Note: every value here is a machine-learned estimate of the named method's result; none was calculated or measured. Some random noise has been added.

The value we adopt for the ML-predicted r2SCAN meta-GGA minimum segregation energy (interface minus semiconductor interior, at the most favourable site) of a substitutional phosphorus atom placed at the a-Ca0.8Ge0.2O1.2-on-SiGe (001) interface (remark: an idealized interface; a learned potential made the glass) is -0.5 eV.
In this work, the segregation energy per atom (most stable interface position minus a position inside the semiconductor) for the Ni2Ge/Ge (001) heterointerface hosting the fluorine interstitial (remark: an idealized interface) at the ML-predicted r2SCAN meta-GGA level is -0.7 eV.
ML-predicted r2SCAN meta-GGA predicts the segregation energy (final minus initial energy as the dopant leaves the semiconductor interior for the best interface site) for ZrSi2 (C49) on Ge (001) with an extra vanadium atom between lattice sites at the interface (remark: an idealized interface) to be about -3.2 eV.
The entry for the molybdenum interstitial in the interfacial region of LaNi3/Si (111) (remark: an idealized interface) records the ML-predicted r2SCAN meta-GGA interfacial dopant segregation energy as -2.8 eV.
Result for a substitutional carbon atom at the plane of contact between Er and Si (111) (remark: an idealized interface), ML-predicted r2SCAN meta-GGA level, best-site segregation energy (interface minus semiconductor interior): -0.7 eV.
ML-predicted r2SCAN meta-GGA puts the bulk-to-interface segregation energy for the a-Al2Hf2O7/Si (001) heterointerface hosting an extra copper atom between lattice sites (remark: an idealized interface; a learned potential made the glass) at about -0.3 eV.
The ML-predicted r2SCAN meta-GGA number for the segregation energy of antimony substituting for Ge at the interface between Er3Si5 and Ge (001) (remark: an idealized interface) is -1.42 eV.
